At the ML-r2SCAN level, Hf<sub>3</sub>Ti deposited on a-SiO<sub>2</sub> (remark: a learned potential made the glass; this method failed a lab check) shows an effective gate work function φ<sub>m</sub>,eff of 3.70 eV. At the ML-r2SCAN level, GaPt deposited on a-Al<sub>2</sub>O<sub>3</sub> (remark: a learned potential made the glass; this method failed a lab check) shows an effective gate work function φ<sub>m</sub>,eff of 4.34 eV. According to ML-r2SCAN, crystalline ZrC on amorphous Al2O3 with 2 O/nm² between them (remark: a learned potential made the glass; this method failed a lab check) has an effective gate work function φ<sub>m</sub>,eff of 3.54 eV. According to ML-r2SCAN, crystalline Os<sub>3</sub>La deposited on a-HfSiO<sub>4</sub> (remark: a learned potential made the glass; this method failed a lab check) has an effective gate work function φ<sub>m</sub>,eff of 3.87 eV.